These calculated values have been blurred a little, so none is exact

Formula, Space group, Case, Method, Remark, Transition level above valence band (+2/+1) [eV]
indium gallium zinc oxide (InGaZnO4), P2/m, "Zn vacancy defect paired with a H interstitial (Vac(Zn)–H(i)), ordered alloy structure", approximate HSE06, the host may rearrange around v_Zn–H_i(+2); a lower state of v_Zn–H_i(+2) may be missing; the host may rearrange around v_Zn–H_i(+1), 0.3